Surrogate-model predictions

zinc blende SiGe, Re–Mg complex (Re_Ge–Mg_Ge), alloy in an ordered configuration | ML-HSE06 (remark: shallow levels aren't counted) | acceptor ionization energy (0/-) 0.73 eV
HfO2 (space group #29), Si–Lu complex (Si_Hf–Lu_Hf) | surrogate HSE06 (remark: shallow levels aren't counted) | (2-/3-) CTL above the VBM 5.21 eV
wurtzite AlN (space group #186), Hf–As complex (Hf_Al–As_N) | surrogate HSE06 (remark: shallow levels aren't counted) | (4+/3+) CTL above the VBM 0.14 eV
beta-Ga2O3, Cu–Li complex (Cu_i–Li_Ga) | ML-HSE06 (remark: shallow levels aren't counted) | (+/0) CTL above the VBM 1.13 eV
HfZrO4 (space group #7), Be–Si complex (Be_i–Si_O), alloy in an ordered configuration | ML-HSE06 (remark: shallow levels aren't counted) | (8+/6+) CTL above the VBM 2.13 eV
alpha-quartz SiO2, Li–Be complex (Li_i–Be_i) | estimated HSE06 (remark: shallow levels aren't counted) | (+/-) CTL above the VBM 6.81 eV
MgO (space group Fm-3m), C on Mg's site next to Na on Mg's site | ML-predicted HSE06 (remark: shallow levels aren't counted) | (+/-) CTL above the VBM 4.62 eV
corundum (Al2O3), P–C complex (P_Al–C_Al) | surrogate HSE06 (remark: shallow levels aren't counted) | (5-/7-) CTL above the VBM 7.77 eV
c-Si, O–Cu complex (O_i–Cu_i) | ML-estimated HSE06 (remark: shallow levels aren't counted) | (+/0) CTL above the VBM 1.07 eV
4H-SiC, Cl–Si complex (Cl_i–Si_C) | surrogate HSE06 (remark: shallow levels aren't counted) | (2+/+) CTL above the VBM 0.38 eV
bixbyite In2O3, Li–S complex (Li_i–S_O) | ML-HSE06 (remark: shallow levels aren't counted) | (5+/3+) CTL above the VBM 0.53 eV
wurtzite GaN (space group P63mc), interstitial Ga next to interstitial H | ML-predicted HSE06 (remark: shallow levels aren't counted) | (2+/0) CTL above the VBM 2.55 eV
cubic diamond (C), Li–Mg complex (Li_i–Mg_C) | ML-predicted HSE06 (remark: shallow levels aren't counted) | acceptor ionization energy (0/-) 2.11 eV
cubic Y2O3, N–Mg complex (N_O–Mg_Y) | surrogate HSE06 (remark: shallow levels aren't counted) | (2+/+) CTL above the VBM 1.9 eV